Output of a DFT surrogate for known or invented materials (not first-principles results)

| Compound | Symmetry | Case | Theory | Remark | Result |
|---|---|---|---|---|---|
| Au4RuZn(010) surface | Cmmm | - | ML-DFT-r2SCAN | - | electron work function 4.92 eV |
| GaSiP | Imm2 | - | ML-r2SCAN+rVV10 | - | hole effective mass m_p* 0.39 m_0 |
| RuCoAs2 | Pmn21 | - | ML-DFT-r2SCAN | - | shear modulus 90 GPa |
| TiHf2N4 | Fd-3m | - | ML-DFT-r2SCAN | - | shear modulus 121 GPa |
| a-In–Ge–Te (10 at.% In, 11 at.% Ge and 79 at.% Te) | - | - | ML-DFT-r2SCAN | a learned potential made the glass | static relative permittivity 31.9 |
| SnSc16Ba2 | R3m | - | ML-DFT-r2SCAN | - | intraband plasma frequency 1.16 eV |
| β-Ga2O3(100) covered by Ir | - | - | ML-DFT-r2SCAN | - | energy per unit interface area 2.99 J/m2 |
| Al3Sc(111) on CaF2(111) | - | - | ML-r2SCAN+rVV10 with HSE06 band edges | - | n-SBH 2.95 eV |
| Pt13Ir2NbMg14 | P4/mmm | - | ML-DFT-r2SCAN | - | compression modulus 144 GPa |
| 1L-PtSe2/Cr(110) interface | - | - | ML-r2SCAN+rVV10 | - | work of adhesion W_adh for rigid separation 2.25 J/m2 |
| a-Ag–Te (4 at.% Ag and 96 at.% Te) | - | - | ML-DFT-r2SCAN | a learned potential made the glass | static relative permittivity 41.8 |
| In0.25Al0.75As/Al0.1875Ga0.8125As on GaAs(001) | - | - | ML-HSE06 + SOC | this method failed a lab check | CBO (Al0.1875Ga0.8125As − In0.25Al0.75As) -0.04 eV |
| Al0.1875Ga0.8125P0.5625Sb0.4375/ZnS0.375Te0.625 heterojunction grown on In0.625Ga0.375As(001) | - | - | ML-HSE06 + SOC | this method failed a lab check | VBO (Al0.1875Ga0.8125P0.5625Sb0.4375 − ZnS0.375Te0.625) 0.53 eV |
| AlAs(110) covered by ScPd2Ga | - | - | ML-r2SCAN with HSE06 band edges | this method failed a lab check | n-SBH 0.74 eV |
| 1L-PtTe2/Pd(110) interface | - | - | ML-r2SCAN+rVV10 | - | work of adhesion W_adh for rigid separation 2.11 J/m2 |
| double perovskite Ti2FeCaO6 | - | temperature: 300 K | ML-r2SCAN+U | - | monoisotopic lattice thermal conductivity 4.2 W/m·K |
| C4H10I3NOPb | P212121 | temperature: 300 K | ML-DFT-r2SCAN | - | monoisotopic lattice thermal conductivity 0.63 W/m·K |
| C18H16Ge | C2/c | C_i | ML-r2SCAN with HSE06 band edges | further charges may be stable | (0/+) thermodynamic transition level above the valence band edge 1.26 eV |
| amorphous silicon sodium boron oxide (Na/(Si+Na+B) = 0.09, B/(Si+Na+B) = 0.05) | - | - | ML-r2SCAN with HSE06's shift | a learned potential made the glass; this method failed a lab check | predicted optical band gap (Tauc) 7.46 eV |
| titanium oxide sulfate | C2/c | - | ML-DFT-r2SCAN | - | electronic contribution to the dielectric constant from r2SCAN 3.92 |
| K3GaS3 | P21/c | - | ML-DFT-r2SCAN | - | electronic contribution to the dielectric constant from r2SCAN 3.38 |
| Sc4K3Te | Pm-3m | (221) surface | ML-DFT-r2SCAN | - | surface energy γ 0.33 J/m2 |
| ZnO/In0.125Al0.375Ga0.5N on Al0.1875Ga0.8125N(0001) | - | - | ML-HSE06 + SOC | this method failed a lab check | CBO (In0.125Al0.375Ga0.5N − ZnO) 0.41 eV |
| La4CTe2O | P2/m | - | ML-r2SCAN+rVV10 | - | compression modulus 76 GPa |